Machine-learning estimates, not calculations

According to ML-predicted r2SCAN+rVV10, Pnma LaGaO3(100) on R-3m KPrO2(10-14) has a work of separation W_sep of 0.92 J/m^2.

According to ML-predicted r2SCAN+rVV10, hexagonal InN(0001)B deposited on tetragonal HfO₂(101) has a work of separation W_sep of 2.73 J/m^2.

At the ML-predicted r2SCAN+rVV10 level, α-Ga(111) deposited on cubic LaSn₃(111) shows a work of separation W_sep of 1.35 J/m^2.

According to ML-predicted r2SCAN+rVV10, C15 YNi₂(100) deposited on cubic VH₂(111) has a work of separation W_sep of 2.8 J/m^2.

According to ML-predicted r2SCAN+rVV10, Pm-3m LuPd(100) on P21/c La2SiO5(10-1) (remark: this method failed a lab check: work of separation) has a work of separation W_sep of 1.28 J/m^2.

According to ML-predicted r2SCAN+rVV10, Pm-3m VIr3(100) on Fm-3m BaO(100) (remark: this method failed a lab check: work of separation) has a work of separation W_sep of 2.13 J/m^2.

According to ML-predicted r2SCAN+rVV10, cubic PdCu₃(100) deposited on cubic YPd₃(100) has a work of separation W_sep of 3.55 J/m^2.

At the ML-predicted r2SCAN+rVV10 level, cubic CdSe(111)A deposited on hexagonal Li₃P(0001) shows a work of separation W_sep of 1.17 J/m^2.

According to ML-predicted r2SCAN+rVV10, C15 ScNi₂(100) deposited on 1T-PtTe₂(0001) has a work of separation W_sep of 2.21 J/m^2.

According to ML-predicted r2SCAN+rVV10, Ta(110) deposited on 4H-type SiC(112̄0) (remark: this method failed its lab check) has a work of separation W_sep of 4.25 J/m^2.

At the ML-predicted r2SCAN+rVV10 level, β′-TaRu(110) deposited on orthorhombic BaCO₃(100) (remark: this method failed a lab check: work of separation) shows a work of separation W_sep of 1.01 J/m^2.

According to ML-predicted r2SCAN+rVV10, B2 TiTc(111) deposited on hexagonal Zr(0001) has a work of separation W_sep of 4.73 J/m^2.

According to ML-predicted r2SCAN+rVV10, Fm-3m ZrC(100) on P63/mmc Cr2AlC(0001) has a work of separation W_sep of 3.75 J/m^2.

According to ML-predicted r2SCAN+rVV10, hexagonal Ta₂AlC(0001) deposited on cubic TiC(100) has a work of separation W_sep of 4.41 J/m^2.

At the ML-predicted r2SCAN+rVV10 level, cubic NiMnSb(100) deposited on tetragonal LaCuOSe(102) (remark: this method failed a lab check: work of separation) shows a work of separation W_sep of 1.68 J/m^2.

According to ML-predicted r2SCAN+rVV10, cubic HfC(100) deposited on tetragonal FeNi(101) has a work of separation W_sep of 3.05 J/m^2.

At the ML-predicted r2SCAN+rVV10 level, anti-ThCr2Si2-type Gd₂BiO₂(001) deposited on cubic KZnF₃(110) (remark: this method failed a lab check: work of separation) shows a work of separation W_sep of 2.07 J/m^2.

At the ML-predicted r2SCAN+rVV10 level, C15 YPt₂(111) deposited on monoclinic TaSb₂(101̄) shows a work of separation W_sep of 2.38 J/m^2.

At the ML-predicted r2SCAN+rVV10 level, Ibam Ti6Ge5(010) on P63mc GaN(11-20) (remark: this method failed a lab check: work of separation) shows a work of separation W_sep of 2.47 J/m^2.

According to ML-predicted r2SCAN+rVV10, cubic Ba₃SnO(111) deposited on tetragonal Nb₅Te₄(100) has a work of separation W_sep of 0.83 J/m^2.

At the ML-predicted r2SCAN+rVV10 level, Fm-3m LaBi(100) on Fm-3m CaF2(111) (remark: this method failed a lab check: work of separation) shows a work of separation W_sep of 0.48 J/m^2.

According to ML-predicted r2SCAN+rVV10, Zr(0001) deposited on Zr-terminated SrZrO₃(010) (remark: this method failed a lab check: a work of adhesion's change between two substrates) has a work of separation W_sep of 2.06 J/m^2.

At the ML-predicted r2SCAN+rVV10 level, B2 HoRh(111) deposited on CsCl-type YbIn(110) shows a work of separation W_sep of 2.58 J/m^2.

According to ML-predicted r2SCAN+rVV10, tetragonal CoSn₂(110) deposited on tetragonal MgF₂(101) (remark: this method failed a lab check: work of separation) has a work of separation W_sep of 0.42 J/m^2.

According to ML-predicted r2SCAN+rVV10, orthorhombic CaBr₂(110) deposited on orthorhombic SrCO₃(001) has a work of separation W_sep of 0.26 J/m^2.

At the ML-predicted r2SCAN+rVV10 level, monoclinic Ti₈Se₃(001) deposited on L10 NbIr(101) shows a work of separation W_sep of 3.6 J/m^2.

At the ML-predicted r2SCAN+rVV10 level, R-3m Y2C(0001) on Pm-3m LuMg(110) shows a work of separation W_sep of 1.9 J/m^2.

According to ML-predicted r2SCAN+rVV10, tetragonal Ta₂Si(211) deposited on cubic NiAl(110) has a work of separation W_sep of 3.82 J/m^2.

According to ML-predicted r2SCAN+rVV10, orthorhombic Ca₂Si(100) deposited on cubic GaSb(111)B has a work of separation W_sep of 1.51 J/m^2.

At the ML-predicted r2SCAN+rVV10 level, PbFCl-type CaHBr(001) deposited on orthorhombic MgGeN₂(010) shows a work of separation W_sep of 0.45 J/m^2.

According to ML-predicted r2SCAN+rVV10, C2/m Nb2Se(001) on R-3m Pt3Te4(0001) has a work of separation W_sep of 0.72 J/m^2.

At the ML-predicted r2SCAN+rVV10 level, cubic Mg₂Ge(110) deposited on trigonal Tm₂O₂S(0001) shows a work of separation W_sep of 1.19 J/m^2.